Neural-network predictions for known or invented materials (not calculations)

[ML-DFT-r2SCAN] ordered Sc0.25Ga0.75N in Amm2: isotope-pure κph at T = 300 K, averaged over directions (BTE, r2SCAN) = 75 W/mK
[ML-r2SCAN+rVV10] AgInTeS in I212121, T = 300 K: κ_lat without phonon-isotope scattering = 0.58 W/mK